Surrogate-model predictions

At the estimated r²SCAN+rVV10 level, a cubic Cu (111)/trigonal CaMg₂Sb₂ (101̄1) junction (remark: this method failed a lab check: work of separation) shows a work of separation W_sep of 1.4 J/m2.
According to estimated r²SCAN+rVV10, a cubic CdS (110)/tetragonal ZnSnP₂ (101) junction has a work of separation W_sep of 0.9 J/m2.
At the estimated r²SCAN+rVV10 level, Pm-3m LaMg(100) on Pm-3m LuMg(110) shows a work of separation W_sep of 1.6 J/m2.
According to estimated r²SCAN+rVV10, a tetragonal AcOBr (001)/tetragonal SnO₂ (100) junction has a work of separation W_sep of 0.4 J/m2.